Machine-learning estimates, not calculations

Task: estimate the ML-estimated HSE06 result for the I-Lu pair (I_O–Lu_Ga) in InGaZnO₄ (space group No. 10) (modeled as an ordered alloy) (remark: shallow levels aren't counted).
Answer: transition level above valence band (+3/+2) 0.32 eV

Q: What does ML-estimated HSE06 give for the Ga-Mn pair (Ga_Si–Mnᵢ) in 4H-SiC (space group No. 186) (remark: shallow levels aren't counted)?
A: The transition level above valence band (0/-1) is 2.67 eV.

Task: estimate the surrogate HSE06 result for F on O's site next to interstitial Fe in theta-Al2O3 (space group C2/m).
Answer: binding energy (positive if they attract) (F_O(-1) + Fe_i(0) → F_O–Fe_i(-1)) 1.07 eV

Task: estimate the ML-estimated HSE06 result for O on As's site next to Zr on Al's site in zinc-blende AlAs (space group F-43m).
Answer: binding energy (positive if they attract) (O_As(0) + Zr_Al(+1) → O_As–Zr_Al(+1)) 0.82 eV

Q: What does estimated HSE06 give for the Ag-Bi pair (Ag_Si–Bi_Si) in diamond cubic Si?
A: The binding energy (positive if they attract) (Ag_Si(-1) + Bi_Si(+1) → Ag_Si–Bi_Si(0)) is 0.84 eV.

Q: What does ML-HSE06 give for Ca on Ti's site next to a vacancy of Ti in anatase TiO2 (space group I41/amd) (remark: shallow levels aren't counted)?
A: The transition level above valence band (-2/-6) is 2.09 eV.

Task: estimate the ML-predicted r²SCAN result for diffusion of C-site As via C vacancies in rock-salt TaC.
Answer: migration barrier 4.2 eV

Q: What does surrogate HSE06 give for the Nb-Ta pair (Nb_Hf–Ta_Hf) in monoclinic HfO₂ (space group No. 14) (remark: shallow levels aren't counted)?
A: The transition level above valence band (-1/-2) is 5.38 eV.

Q: What does estimated HSE06 give for the Mg-Y pair (Mg_Si–Y_Si) in alpha-quartz SiO₂ (remark: shallow levels aren't counted)?
A: The transition level above valence band (+1/0) is 0.94 eV.

Task: estimate the surrogate r²SCAN result for diffusion of O-site Se via O vacancies in β-Ga₂O₃ (net charge 0).
Answer: migration barrier 3.75 eV

Task: estimate the surrogate r²SCAN result for Cr interstitial migration in zinc-blende CdTe (triply positive).
Answer: migration barrier 0.94 eV

Q: What does ML-predicted HSE06 give for the Au-Be pair (Au_C–Beᵢ) in diamond (C)?
A: The binding energy (positive if they attract) (Fermi level at mid-gap) is 3.28 eV.

Task: estimate the ML-predicted HSE06 result for diffusion of Zn-site Sc via Zn vacancies in zinc-blende ZnS (singly negative).
Answer: migration barrier 1.47 eV

Q: What does ML-predicted HSE06 give for the Cu-P pair (Cu_Zr–P_Zr) in m-ZrO₂?
A: The binding energy (positive if they attract) (Cu_Zr(-1) + P_Zr(+1) → Cu_Zr–P_Zr(0)) is 1.08 eV.

Q: What does ML-predicted HSE06 give for Ag on Al's site next to K on Al's site in wurtzite AlN (space group P63mc) (remark: shallow levels aren't counted)?
A: The transition level above valence band (+1/0) is 0.66 eV.

Task: estimate the ML-estimated HSE06 result for the B-Ta pair (B_Mo–Ta_Mo) in 2H-MoS₂.
Answer: binding energy (positive if they attract) (Fermi level at the valence band's top) 0.42 eV

Task: estimate the ML-HSE06 result for Al interstitial migration in wurtzite ZnO (singly positive).
Answer: migration barrier 1.09 eV

Q: What does ML-predicted HSE06 give for the Cd-Cr pair (Cd_In–Crᵢ) in zinc-blende InP (space group No. 216)?
A: The binding energy (positive if they attract) (Fermi level at the conduction band's bottom) is 0.28 eV.

Task: estimate the ML-HSE06 result for the Ag-Ga pair (Ag_Ti–Ga_O) in tetragonal SrTiO₃ (space group No. 140).
Answer: binding energy (positive if they attract) (Fermi level at mid-gap) 1.6 eV

Q: What does ML-predicted HSE06 give for the C-W pair (C_N–W_Ga) in wurtzite GaN?
A: The binding energy (positive if they attract) (C_N(-1) + W_Ga(+3) → C_N–W_Ga(+2)) is 2.31 eV.

Q: What does ML-predicted HSE06 give for C on Se's site next to N on Se's site in zinc-blende ZnSe (space group F-43m)?
A: The binding energy (positive if they attract) (C_Se(-1) + N_Se(-1) → C_Se–N_Se(-2)) is -0.22 eV.

Task: estimate the ML-estimated r²SCAN result for diffusion of Ag-site Cd via Ag vacancies in fcc Ag.
Answer: migration barrier 0.86 eV

Q: What does estimated HSE06 give for Mn on Sn's site next to P on O's site in alpha-SnO (space group P4/nmm)?
A: The binding energy (positive if they attract) (Fermi level at mid-gap) is 0.61 eV.

Q: What does estimated r²SCAN give for Mg migration by the interstitial mechanism in SiGe (space group F-43m) (ordered zinc-blende, charge 0)?
A: The migration barrier is 1.32 eV.